Q: What does ML-DFT-r2SCAN give for Ba2AgW3 in P63/mmc, #194?
A: The plasma frequency is 3.28 eV.

Q: What does ML-DFT-r2SCAN give for amorphous iron-cobalt-phosphorus (67 at.% Fe, 12 at.% Co and 21 at.% P) (remark: a learned potential made the glass)?
A: The density is 7.26 g/cm³.

Q: What does ML-DFT-r2SCAN give for Cs3Pt3In5 in P-6m2, #187?
A: The shear modulus is 8.4 GPa.

Q: What does ML-DFT-r2SCAN give for the VAu2/GaP(100) interface?
A: The interface energy is 0.81 J/m².